an InSe(0001) [P-6m2]/hexagonal Li3As(0001) junction was studied in ML-r2SCAN+rVV10 (remark: this method failed a lab check), where its ideal work of separation equals 0.38 J/m^2.
Within ML-r2SCAN meta-GGA, amorphous Fe68Nb21W11 alloy (remark: a learned potential made the glass) is found to have a formation energy per atom of 0.21 eV/atom.
CuPtO2 in Pmna, #53 was studied in ML-r2SCAN meta-GGA, where its mh* equals 1.62 m_0.
Within ML-HSE06 hybrid DFT, ZnSb2F14 in C2 is found to have a predicted energy gap of 4.12 eV.
Y6Sc4Cu5Ge10 in P-1, #2 was studied in ML-r2SCAN, quasi-harmonic to first order, where its direction-averaged linear expansion coefficient αL(300 K) computed with the r2SCAN functional equals 12.4 ×10⁻⁶ K⁻¹.
Within ML-HSE06 hybrid DFT, the (101) surface of YVO4 in I41/amd (from the bulk band edges) is found to have a VBM depth below vacuum of 6.75 eV.
Within ML-r2SCAN+U, Al2Nb3O8 in P6/mmm, #191 is found to have a mh* of 3.11 m_0.
Within ML-r2SCAN meta-GGA, NaGaSi2O6 clinopyroxene (temperature: 300) is found to have an isotopically pure average lattice thermal conductivity at 300 K (r2SCAN, BTE) of 6.9 W/m-K.
A neutral Ti vacancy in Ba2Ti5O9 in P4/mmm (Ti-rich) was studied in ML-r2SCAN meta-GGA, where its defect formation enthalpy ΔHf equals 1.98 eV.
Within ML-r2SCAN meta-GGA, the (112) surface of BaAl2Sn2 in I4/mmm is found to have a vacuum work function of 3.76 eV.
Within ML-r2SCAN meta-GGA, a (110)-oriented surface of AlMg in Pm-3m, #221 is found to have an energy of sulfur adsorption with the regularized-restored SCAN (r²SCAN) functional of -2.04 eV.
monolayer WSSe (S side down) on Fe(100) was studied in ML-r2SCAN+rVV10, where its ideal work of separation (unrelaxed) equals 1.27 J/m^2.
The point defect Li_i in Cd4H4C7 in P21/c, #14 was studied in ML-HSE06 hybrid DFT (remark: further charges may be stable), where its E(+/0) - E_VBM equals 2.02 eV.
Pnma Ca2Ge(011) on Pnma YF3(101) was studied in ML-r2SCAN+rVV10 with HSE06 band edges, where its barrier height for holes going from the film to the substrate equals 7.04 eV.
Within ML-r2SCAN meta-GGA, a (11-20)-oriented surface of Li2GeS3 in P61, #169 is found to have a VBM depth below vacuum of 6.11 eV.
the AlGaN (Al content 68.75%)/InGaN (In content 18.75%) heterojunction, coherently strained to (0001)-oriented Al0.1875Ga0.8125N was studied in ML-HSE06 with spin–orbit coupling (remark: this method failed a lab check), where its barrier height for holes going from the first layer to the second layer equals -0.68 eV.